Values estimated by a neural network (not calculations):

[ML-r2SCAN with HSE06 band edges] ZrAg/H-terminated diamond(100) (remark: this method failed a lab check): electron barrier = 4.76 eV
[ML-r2SCAN with HSE06 band edges] La2Sn5/GaN(000-1) (remark: this method failed a lab check): electron barrier = 1.23 eV
[ML-r2SCAN with HSE06 band edges] Sc2Pt/SiGe(100) (remark: this method failed a lab check): electron barrier = 0.30 eV
[ML-r2SCAN with HSE06 band edges] Pd on Si(001) (remark: this method failed a lab check): electron barrier = 0.58 eV